Rough figures, taken from calculations and perturbed at random

N on C's site next to O on C's site in 4H-SiC (space group P63mc) was studied in approximate DFT-HSE06, where its binding energy (positive if they attract) (Fermi level at the valence band's top) equals -1.1 eV.
A Li interstitial adjacent to P substituting for N in α-gallium nitride was studied in approximate DFT-HSE06, where its binding energy (positive if they attract) (Fermi level at mid-gap) equals 0.24 eV.